Output of a DFT surrogate for possibly hypothetical materials (not simulated directly)

[ML-HSE06] Al3CaO7 (Pnma): electronic part of the relative permittivity (εel) = 2.84
[ML-r²SCAN with HSE06 band edges] HfS2 (hafnium(IV) sulfide) (Fd-3m), Hf-site Cr (Cr_{Hf}), under the most favorable growth conditions for the defect (remark: further charges may be stable): defect formation energy at mid-gap = 0.79 eV
[ML-r²SCAN+rVV10] Sr3SnNb8O24 (P-1), (01-1) surface: VBM depth below vacuum = 6.22 eV
[ML-HSE06] La2GeP2O2 (P-4m2): predicted band gap = 0.50 eV
[ML-r2SCAN] largely disordered Al3Cd in contact with HfSiO4 (remark: a learned potential made the glass; this method failed a lab check): effective work function = 3.86 eV
[ML-r2SCAN] LiGaS2 (lithium gallium disulfide) (I-42d), (102) surface plane: surface energy γ = 0.62 J/m^2
[ML-r2SCAN] melt-quenched amorphous Ta0.65Si0.21Ti0.14O2.33 (remark: a learned potential made the glass): static dielectric constant ε0 = 14.8
[ML-r²SCAN+rVV10] 1L ZrNCl supported on Ag(111): energy per unit area to separate the interface into unrelaxed slabs = 0.42 J/m^2
[ML-r2SCAN] Hf7SiO16 (P41): effective mass (holes) = 5.2 m₀
[ML-r2SCAN] Ti (titanium) (P63/mmc), W at infinite dilution: heat of solution ΔH_sol from the pure element = 0.75 eV
[ML-r²SCAN+rVV10 with HSE06 band edges] Pb3O4(100)/orthorhombic BaTiO3(100): valence band lineup (film measured from the substrate) = 0.80 eV
[ML-HSE06] Al2In2GaSb5 (P-42m), interstitial Sb (remark: further charges may be stable): donor level (+1/0) above Ev = 0.43 eV
[ML-r²SCAN+rVV10] P63/mmc PdTe(10-10) on P212121 KAs(001) (remark: this method failed a lab check): work of separation = 0.60 J/m^2
[ML-r2SCAN] Zn3SeS2 (Cc), (010) surface plane: VBM depth below vacuum = 6.20 eV
[ML-r²SCAN+rVV10] Dy2O3(110) on LaCuOSe(102) (remark: this method failed a lab check): work of separation = 1.24 J/m^2
[ML-r²SCAN+rVV10, averaged at 300 K] InSc2Sb3O12 (P63): average hole effective mass = 4.3 m₀